Output of a DFT surrogate for materials that may not exist (not calculations)

Calculations on HgZnSe<sub>2</sub> [P4<sub>1</sub>22] with ML-DFT-r2SCAN yield a r2SCAN electronic dielectric constant of 8.4.
With ML-r²SCAN+rVV10, we obtain for Cu3Au(111) on TiN(110) (rock salt structure) (remark: this method failed a lab check) an ideal work of separation of 2.64 J m⁻².